Learned estimates of DFT results for possibly hypothetical materials (not first-principles results):

Calculations on SrCN2 (01-12) [R-3m] on top of SrTiO3 (100) [Pm-3m], fit 4 with ML-r2SCAN+rVV10 with HSE06 band edges yield a valence offset (film less substrate) of 0.76 eV.
With ML-r2SCAN+rVV10 with HSE06 band edges, we obtain for KCl (100) [Fm-3m] on top of SnF4 (001) [I4/mmm] a valence offset (film less substrate) of 4.50 eV.
With ML-r2SCAN+rVV10 with HSE06 band edges, we obtain for BaSrTi2O6 (110) [I4mm] [perovskite (100)] on top of Al4C3 (0001) [R-3m] a valence offset (film less substrate) of -2.52 eV.
With ML-r2SCAN+rVV10 with HSE06 band edges, we obtain for GdGaO3 (110) [Pnma] on top of KBiS2 (10-14) [R-3m] (remark: 4f levels left out) a valence offset (film less substrate) of -2.06 eV.